Surrogate-model predictions

Crystal & Method & Remark & W$_{sep}$ [J m-2] \\
\hline
orthorhombic Ti$_9$Se$_2$(010) on top of TaN(10-10) (P-62m) & ML-estimated r²SCAN+rVV10 & - & 3.4 \\
W5Si3-type V$_5$Si$_3$(100) on top of hexagonal Hf(10-10) & ML-estimated r²SCAN+rVV10 & - & 4.31 \\
hexagonal MoN(10-10) on top of cubic Cu$_3$TaSe$_4$(100) & ML-estimated r²SCAN+rVV10 & this method failed a lab check: work of separation & 1.03 \\
Fm-3m PtSn2(110) on Pnma CoB(210) & ML-estimated r²SCAN+rVV10 & - & 2.2 \\
P42/mnm IrO2(100) on C2 Ni5Ge3(100) & ML-estimated r²SCAN+rVV10 & - & 2.75 \\
hexagonal YGa$_2$(10-11) on top of orthorhombic Ag$_2$SO$_4$(011) & ML-estimated r²SCAN+rVV10 & this method failed a lab check: work of separation & 1.81 \\
rutile-type IrO$_2$(110) on top of cubic Ir(100) & ML-estimated r²SCAN+rVV10 & - & 2.86 \\
hexagonal Pt$_2$Ge(10-11) on top of tetragonal Bi$_2$O$_2$Te(101) & ML-estimated r²SCAN+rVV10 & this method failed a lab check: work of separation & 1.21 \\